Surrogate-model predictions

crystal; functional; remark; work of separation [J/m²]
tantalum(110)/Sr-terminated strontium stannate (010); estimated r²SCAN+rVV10; this method failed a lab check: a work of adhesion's change between two substrates; 1.6